# Machine-learning estimates

[ML-r²SCAN with HSE06's shift] a-Al2O3-SiO2-B2O3-ZrO2 (molar ratio 32.8:44.8:16.4:6) (remark: a learned potential made the glass; this method failed a lab check): estimated Tauc bandgap Eg = 6.0 eV
[ML-r²SCAN+U, with HSE06's ε∞] Li2Ti(CO3)(PO4) in P1: static εr = 8
[ML-r²SCAN] triclinic InSbS2O9 in P-1, triclinic: optical dielectric constant calculated with r2SCAN = 3.2
[ML-r²SCAN+U] triclinic BaCr2(SO3)4 in P-1, triclinic: estimated bandgap energy = 2.5 eV
[ML-GGA-PBEsol] monoclinic La2Y3Si4 in P21/c, monoclinic: shear modulus G = 42 GPa
[ML-r²SCAN+rVV10 with HSE06 band edges] Fe (110) deposited on CeO2 (110) (fluorite structure): n-type Schottky barrier height = 0.7 eV
[ML-GW (G₀W₀@r²SCAN)] SrAl2S4 in Cccm: estimated bandgap energy = 5.9 eV
[ML-r²SCAN] Ba2Mg4Zn3Ga in P-4m2: estimated bandgap energy = 0.0 eV
[ML-r²SCAN] Lu2Cu2O5 in Pna21, (210) surface: E_vac − E_VBM = 4.7 eV
[ML-r²SCAN+rVV10] orthorhombic AlCdIn3Pd8Au7 in Amm2, orthorhombic: E_form = -0.4 eV/atom
[ML-r²SCAN+rVV10] tetragonal K7Tl2AgBr10 in I-4, tetragonal: valence-band hole effective mass = 3.1 m₀
[ML-GGA-PBEsol] tetragonal Ti3Mo2As in P4/nmm, tetragonal, (001) face: electron work function = 4.6 eV